A fitted model's guesses for known or invented materials (not calculations):

ML-r²SCAN run on Al3 Pa1 (Pm-3m), neutral V_Al defect, Al-rich regime finished: defect formation energy = 1.86 eV
ML-r²SCAN run on LiTa3O8 (C2/c), Li and Ta on each other's sites, charge: 0 finished: E_f (close antisite pair) = 2.00 eV
ML-r2SCAN with hybrid band edges run on 4H-SiC covered by a-Ta0.8Si0.2O1.46N0.63 (remark: a learned potential made the glass; this method failed a lab check) finished: conduction-band offset ΔEc (barrier for electrons) = -0.02 eV
ML-r²SCAN run on Au5Al2 (C2/c) finished: bulk modulus B0 = 136 GPa